Machine-learning estimates for real and hypothetical materials (not simulated directly):

Ca2Au4Ga3Ge (P-4m2) by ML-DFT (r2SCAN) → interband ε2 (3 eV) 6.27
Ga1 Sc2 Zn3 (#25) by ML-DFT (r2SCAN) → interband ε2 (3 eV) 10.2